Surrogate-model predictions (not first-principles results).

With ML-DFT-r2SCAN, we obtain for LaMgCuSn2 (space group I-4m2) a volume-specific absorption cross-section σ_abs/V of a small sphere in H₂O (400–700 nm) of 13.6 μm²/μm³.
Calculations on Sr2CaIn3Al4 (space group No. 115) with ML-DFT-r2SCAN yield a volume-specific absorption cross-section σ_abs/V of a small sphere in H₂O (400–700 nm) of 12.1 μm²/μm³.
With ML-DFT-r2SCAN, we obtain for Y5Ti2Ni3Pd10Rh5 (space group No. 119) a volume-specific absorption cross-section σ_abs/V of a small sphere in H₂O (400–700 nm) of 12.9 μm²/μm³.
With ML-DFT-r2SCAN, we obtain for Zr2Cu3AuPd2 (space group No. 156) a volume-specific absorption cross-section σ_abs/V of a small sphere in H₂O (400–700 nm) of 12.0 μm²/μm³.
With ML-DFT-r2SCAN, we obtain for Mo2Al3B2 (space group No. 65) a volume-specific absorption cross-section σ_abs/V of a small sphere in H₂O (400–700 nm) of 9.6 μm²/μm³.
Calculations on Sc3Cu11 (space group No. 71) with ML-DFT-r2SCAN yield a volume-specific absorption cross-section σ_abs/V of a small sphere in H₂O (400–700 nm) of 21.1 μm²/μm³.
With ML-DFT-r2SCAN, we obtain for La3Ni4In7 (space group No. 12) a volume-specific absorption cross-section σ_abs/V of a small sphere in H₂O (400–700 nm) of 18.3 μm²/μm³.
Calculations on Ca2NbPt3Ge4 (space group No. 115) with ML-DFT-r2SCAN yield a volume-specific absorption cross-section σ_abs/V of a small sphere in H₂O (400–700 nm) of 18.5 μm²/μm³.
With ML-DFT-r2SCAN, we obtain for LaNi3Al2 (space group No. 15) a volume-specific absorption cross-section σ_abs/V of a small sphere in H₂O (400–700 nm) of 18.7 μm²/μm³.
Calculations on ScOsSn2 (space group No. 11) with ML-DFT-r2SCAN yield a volume-specific absorption cross-section σ_abs/V of a small sphere in H₂O (400–700 nm) of 11.9 μm²/μm³.
With ML-DFT-r2SCAN, we obtain for Mg3Ti4Al3Ge3 (space group R-3m) a volume-specific absorption cross-section σ_abs/V of a small sphere in H₂O (400–700 nm) of 12.4 μm²/μm³.
With ML-DFT-r2SCAN, we obtain for ScIr4Al3 (space group No. 123) a volume-specific absorption cross-section σ_abs/V of a small sphere in H₂O (400–700 nm) of 13.2 μm²/μm³.
With ML-DFT-r2SCAN, we obtain for TiB6 (space group No. 221) a volume-specific absorption cross-section σ_abs/V of a small sphere in H₂O (400–700 nm) of 17.9 μm²/μm³.
Calculations on TbCdGa9Cu2Rh6 (space group No. 156) with ML-DFT-r2SCAN yield a volume-specific absorption cross-section σ_abs/V of a small sphere in H₂O (400–700 nm) of 18.3 μm²/μm³.
With ML-DFT-r2SCAN, we obtain for Rh5Sn3 (space group Pbam) a volume-specific absorption cross-section σ_abs/V of a small sphere in H₂O (400–700 nm) of 16.4 μm²/μm³.
With ML-DFT-r2SCAN, we obtain for AlSb7 (space group No. 225) a volume-specific absorption cross-section σ_abs/V of a small sphere in H₂O (400–700 nm) of 4.82 μm²/μm³.
Calculations on La2IrTe (space group No. 5) with ML-r2SCAN+rVV10 yield a volume-specific absorption cross-section σ_abs/V of a small sphere in H₂O (400–700 nm) of 8.62 μm²/μm³.
Calculations on Ag7Cd6 (space group No. 166) with ML-DFT-r2SCAN yield a volume-specific absorption cross-section σ_abs/V of a small sphere in H₂O (400–700 nm) of 13.3 μm²/μm³.
With ML-DFT-r2SCAN, we obtain for Pt2Bi3Te (space group No. 4) a volume-specific absorption cross-section σ_abs/V of a small sphere in H₂O (400–700 nm) of 11.4 μm²/μm³.
Calculations on TiAlZn2Co2Ni (space group No. 149) with ML-DFT-r2SCAN yield a volume-specific absorption cross-section σ_abs/V of a small sphere in H₂O (400–700 nm) of 12.7 μm²/μm³.
With ML-DFT-r2SCAN, we obtain for Zr6IrAg5 (space group No. 146) a volume-specific absorption cross-section σ_abs/V of a small sphere in H₂O (400–700 nm) of 19.0 μm²/μm³.
Calculations on Sr2Pd2Ag (space group No. 71) with ML-DFT-r2SCAN yield a volume-specific absorption cross-section σ_abs/V of a small sphere in H₂O (400–700 nm) of 23.9 μm²/μm³.
With ML-DFT-r2SCAN, we obtain for SrNiRuB2 (space group No. 119) a volume-specific absorption cross-section σ_abs/V of a small sphere in H₂O (400–700 nm) of 18.6 μm²/μm³.
Calculations on Ni2InP (space group P2/m) with ML-DFT-r2SCAN yield a volume-specific absorption cross-section σ_abs/V of a small sphere in H₂O (400–700 nm) of 17.2 μm²/μm³.
With ML-DFT-r2SCAN, we obtain for BaAgAu2In (space group No. 119) a volume-specific absorption cross-section σ_abs/V of a small sphere in H₂O (400–700 nm) of 30.9 μm²/μm³.
Calculations on BaY3Ru (space group No. 221) with ML-DFT-r2SCAN yield a volume-specific absorption cross-section σ_abs/V of a small sphere in H₂O (400–700 nm) of 18.3 μm²/μm³.
Calculations on Sc5GeTe7Se (space group No. 129) with ML-r2SCAN+rVV10 yield a volume-specific absorption cross-section σ_abs/V of a small sphere in H₂O (400–700 nm) of 11.0 μm²/μm³.
Calculations on Sr2NiAs2 (space group C2/m) with ML-r2SCAN+rVV10 yield a volume-specific absorption cross-section σ_abs/V of a small sphere in H₂O (400–700 nm) of 18.9 μm²/μm³.
Calculations on Nb5Al4 (space group No. 193) with ML-DFT-r2SCAN yield a volume-specific absorption cross-section σ_abs/V of a small sphere in H₂O (400–700 nm) of 13.4 μm²/μm³.
Calculations on V2ZnC (space group No. 216) with ML-DFT-r2SCAN yield a volume-specific absorption cross-section σ_abs/V of a small sphere in H₂O (400–700 nm) of 12.8 μm²/μm³.
With ML-DFT-r2SCAN, we obtain for La2Cu4Ge3As (space group No. 99) a volume-specific absorption cross-section σ_abs/V of a small sphere in H₂O (400–700 nm) of 14.2 μm²/μm³.
With ML-DFT-r2SCAN, we obtain for Mg2ZnSiIr2Pd18 (space group No. 38) a volume-specific absorption cross-section σ_abs/V of a small sphere in H₂O (400–700 nm) of 16.0 μm²/μm³.